Surrogate-model predictions

Formula; Space group; Case; Functional; Result
o-HfO2; Pca2_1; complex formed by a nickel interstitial defect and a tungsten substitutional on hafnium; surrogate HSE06 hybrid DFT; binding energy (positive if they attract) (W_Hf(+1) + Ni_i(+1) → W_Hf–Ni_i(+2)) 0.46 eV
Si-I; -; complex formed by a substitutional palladium atom and a substitutional indium atom; surrogate HSE06 hybrid DFT; binding energy (positive if they attract) (In_Si(-1) + Pd_Si(0) → In_Si–Pd_Si(-1)) 0.59 eV
β-Ga2O3; C2/m; Ti on Ga's site next to interstitial Ni; estimated HSE06 hybrid DFT; binding energy (positive if they attract) (Ti_Ga(+1) + Ni_i(+1) → Ti_Ga–Ni_i(+2)) -0.48 eV
4H-SiC; P6_3mc; complex formed by a lithium interstitial defect and a silicon-on-carbon antisite defect; ML-predicted HSE06 hybrid DFT; binding energy (positive if they attract) (between neutral defects) 0.36 eV
wurtzite AlN; P63mc; Nb on Al's site next to Nb on Al's site; surrogate HSE06 hybrid DFT; binding energy (positive if they attract) (Nb_Al(+1) + Nb_Al(+2) → Nb_Al–Nb_Al(+3)) -0.69 eV
alpha-GaN; -; complex formed by a silicon substitutional on nitrogen and an iron substitutional on gallium; ML-estimated HSE06 hybrid DFT; binding energy (positive if they attract) (between neutral defects) 0.96 eV